Surrogate-model predictions

ML-predicted r2SCAN+rVV10 predicts that the fcc Co(111)/C40 TaGe$_{2}$(10$\bar{1}$0) interface has a separation work of 3.43 J/m². ML-predicted r2SCAN+rVV10 predicts that the zinc-blende ZnTe(100)/cubic InP(100) interface has a separation work of 1.64 J/m². ML-predicted r2SCAN+rVV10 predicts that the cubic CeO$_{2}$(110)/cubic CuBr(110) interface has a separation work of 1.04 J/m². ML-predicted r2SCAN+rVV10 predicts that the orthorhombic Nb$_{2}$B$_{3}$(010)/rhombohedral As(0001) interface has a separation work of 2.43 J/m². ML-predicted r2SCAN+rVV10 gives the hexagonal GaN(10$\bar{1}$0)/orthorhombic BaBr$_{2}$(100) interface a separation work of 0.66 J/m². ML-predicted r2SCAN+rVV10 predicts that the tetragonal Ti$_{3}$Ge(110)/hexagonal NbSi$_{2}$(10$\bar{1}$1) interface has a separation work of 3.41 J/m². ML-predicted r2SCAN+rVV10 predicts that the monoclinic ZnSiO$_{3}$(100)/rhombohedral AgScO$_{2}$(11$\bar{2}$0) interface has a separation work of 1.55 J/m². ML-predicted r2SCAN+rVV10 gives P4/mmm BaNb4O6(100) on P4/nmm ZrS(001) a separation work of 1.39 J/m². ML-predicted r2SCAN+rVV10 gives the rock-salt InTe(100)/orthorhombic ScGe$_{2}$(010) interface a separation work of 1.24 J/m². ML-predicted r2SCAN+rVV10 predicts that the rhombohedral CaCO$_{3}$(0001)/rhombohedral GaF$_{3}$(0001) interface has a separation work of 1.1 J/m². ML-predicted r2SCAN+rVV10 gives the orthorhombic Si$_{2}$N$_{2}$O(010)/TiSi2-type RuAl$_{2}$(111) interface a separation work of 2.46 J/m². ML-predicted r2SCAN+rVV10 gives a film of Sr(001) on anti-CdI2-type Nb$_{2}$C(0001) (remark: this method has passed no lab check, and failed one on pairs that react) an ideal work of separation (W$_{sep}$) of 1.83 J/m². ML-predicted r2SCAN+rVV10 predicts that the orthorhombic Nb$_{3}$B$_{4}$(001)/tetragonal Ca$_{2}$ZnN$_{2}$(001) interface (remark: this method failed a lab check: work of separation) has a separation work of 1.58 J/m². ML-predicted r2SCAN+rVV10 gives a film of Be(0001) on MoSi-terminated A15-type Mo$_{3}$Si(001) (remark: this method has passed no lab check, and failed one on pairs that react) an ideal work of separation (W$_{sep}$) of 3.27 J/m². ML-predicted r2SCAN+rVV10 predicts that the AlB2-type YSi$_{2}$(11$\bar{2}$0)/Ruddlesden-Popper Ba$_{2}$ZrS$_{4}$(110) interface (remark: this method failed a lab check: work of separation) has a separation work of 0.71 J/m². ML-predicted r2SCAN+rVV10 predicts that Fm-3m NbN(100) on Cmcm Pd3S(111) has a separation work of 2.33 J/m². ML-predicted r2SCAN+rVV10 predicts that Hf(0001) on ZrN(110) (rock salt structure) (remark: this method has passed no lab check, and failed one on pairs that react) has an ideal work of separation (W$_{sep}$) of 3.64 J/m². ML-predicted r2SCAN+rVV10 gives Pm-3m HfRu(110) on P63/mmc Hf(0001) a separation work of 4.2 J/m². ML-predicted r2SCAN+rVV10 predicts that the cubic Cu$_{3}$TaSe$_{4}$(110)/cubic BeS(110) interface has a separation work of 0.46 J/m². ML-predicted r2SCAN+rVV10 gives a film of Be(0001) on delafossite-type PdCoO$_{2}$(01$\bar{1}$1) (remark: this method has passed no lab check, and failed one on pairs that react) an ideal work of separation (W$_{sep}$) of 3.52 J/m². ML-predicted r2SCAN+rVV10 predicts that the orthorhombic BaPbO$_{3}$(100)/orthorhombic BiInO$_{3}$(010) interface has a separation work of 2.31 J/m². ML-predicted r2SCAN+rVV10 predicts that Fm-3m Pt(111) on R-3m Ti5Al2C3(0001) has a separation work of 6.11 J/m². ML-predicted r2SCAN+rVV10 predicts that the rhombohedral RbIO$_{3}$(11$\bar{2}$0)/trirutile MgSb$_{2}$O$_{6}$(100) interface has a separation work of 0.87 J/m². ML-predicted r2SCAN+rVV10 predicts that a film of Na(110) on scheelite-type HfGeO$_{4}$(001) (remark: this method failed a lab check: a work of adhesion's change between two substrates) has an ideal work of separation (W$_{sep}$) of 1.62 J/m². ML-predicted r2SCAN+rVV10 predicts that I4/mmm KrF2(112) on P42/mnm GeO2(100) has a separation work of 0.41 J/m². ML-predicted r2SCAN+rVV10 predicts that the hexagonal InGaO$_{3}$(11$\bar{2}$0)/half-Heusler NbFeSb(100) interface has a separation work of 2.39 J/m². ML-predicted r2SCAN+rVV10 gives Fm-3m PaAs(100) on I41md NbP(001) a separation work of 3.41 J/m². ML-predicted r2SCAN+rVV10 predicts that a film of Pt(001) on X2 oxyorthosilicate-type Y$_{2}$SiO$_{5}$(001) (remark: this method failed a lab check: a work of adhesion's change between two substrates) has an ideal work of separation (W$_{sep}$) of 1.16 J/m². ML-predicted r2SCAN+rVV10 gives the monoclinic AlNbO$_{4}$(20$\bar{1}$)/tetragonal BaO$_{2}$(001) interface a separation work of 0.61 J/m². ML-predicted r2SCAN+rVV10 gives a film of Cu$_{3}$Au(111) on valentinite-type Sb$_{2}$O$_{3}$(100) (remark: this method failed a lab check: a work of adhesion's change between two substrates) an ideal work of separation (W$_{sep}$) of 0.52 J/m². ML-predicted r2SCAN+rVV10 predicts that Pm-3m LaZn(110) on Cmcm Pd3Te2(010) has a separation work of 2.34 J/m². ML-predicted r2SCAN+rVV10 gives the tetragonal CuAl$_{2}$(211)/tetragonal CoPt(101) interface a separation work of 3.74 J/m².